Machine-learning estimates, not calculations

R-3 CaSnF6(01-12) on R-3m RbHoSe2(10-14) was studied in estimated r²SCAN+rVV10, where its W_sep equals 0.5 J/m2.